Sb$_5$Te$_7$ [C2/m], (20-1)-oriented surface
functional: ML-r2SCAN+rVV10
WF: 4.4 eV

CaHf$_2$O$_5$ [Cmcm], (023)-oriented surface
functional: ML-r2SCAN+rVV10
VBM depth below vacuum: 6.0 eV

KSrPSe4 [P21/m]
functional: ML-HSE
predicted band gap E$_g$: 2.4 eV

Ta5Sb4 on AlN(000-1)
functional: ML-r²SCAN
interface energy per unit area: 2.2 J m-2

HY$_2$TaN$_4$ [Cmcm]
functional: ML-r²SCAN
predicted band gap E$_g$: 1.7 eV

AuIn$_2$ in contact with InAlP$_2$(110)
functional: ML-r²SCAN
interface energy per unit area: 0.8 J m-2

Rb$_3$AcSb$_2$O$_6$ [P-3m1]
functional: ML-LDA
modulus of rigidity: 22 GPa

Co$_9$Ni$_2$W$_9$C [Fd-3m]
functional: ML-r²SCAN
E$_f$: 0.1 eV per atom

Sr$_2$CaNi$_9$ [R-3m]
functional: ML-r²SCAN
E$_f$: 0.0 eV per atom

CdGaSbS [R3m], Vac$_{Ga}$ (q = 0) defect, gallium chemical potential at its upper limit
functional: ML-r²SCAN
defect formation enthalpy ΔH$_f$: 2.7 eV

BaCa2YPt [P4/mmm]
functional: ML-r²SCAN
predicted band gap E$_g$: 0.0 eV

YPd$_3$Ga$_4$ [P4/mmm], Pd_Y + Y_Pd antisite pair, charge: 0
functional: ML-r²SCAN
E$_f$ (close antisite pair): 2.2 eV

two-layer ZrOCl
functional: ML-r2SCAN+rVV10
remark: this method failed a lab check
energy per unit area required to separate the layers: 0.23 J m-2

Al3Ga13Bi8P8 [P3m1]
functional: ML-r2SCAN+rVV10
ħω_p: 1.1 eV

CaRu on top of a-ZrO$_2$, with 2 interfacial O atoms per nm²
functional: ML-r²SCAN
remark: a learned potential made the glass; this method failed a lab check
effective work function of the metal on the dielectric: 3.5 eV

La$_3$Si$_4$N$_2$ [Immm]
functional: ML-r²SCAN
remark: without LO-TO splitting
maximum zone-center phonon frequency (no LO-TO splitting): 732 cm-1

C16H14OS [Pc]
functional: ML-r2SCAN+rVV10
valence-band hole effective mass: 8 m0

CuRb$_{2}$TaTe$_{4}$ [Fddd], at a temperature of 300 K
functional: ML-r²SCAN
isotopically pure lattice thermal conductivity: 0.5 W/mK

Zr$_4$AsP$_3$ [R-3m], (10-14)-oriented surface
functional: an ML model of the study of adsorption in HSE06+D4 (starting from r2SCAN's structures)
energy of adsorption of hydrogen from D4-corrected HSE06: 0.1 eV

MoCu3 [Pmmn], Cu and Mo on each other's sites, charge: 0
functional: ML-r²SCAN
E$_f$ (close antisite pair): 1.3 eV

SrAl$_2$O$_4$ [P2$_1$/m]
functional: ML-r²SCAN
r2SCAN-BTE orientationally averaged lattice thermal conductivity at 300 K in the isotopically pure limit: 14 W/mK

BaMg$_3$In$_2$ [C2/m]
functional: ML-r²SCAN
predicted band gap E$_g$: 0.0 eV

Rb2LiCaBr5 [Cmc21]
functional: ML-r2SCAN+rVV10
predicted band gap E$_g$: 4.9 eV

Pt$_2$Ge in contact with InGaP$_2$(110)
functional: ML-r²SCAN
interface energy per unit area: 0.2 J m-2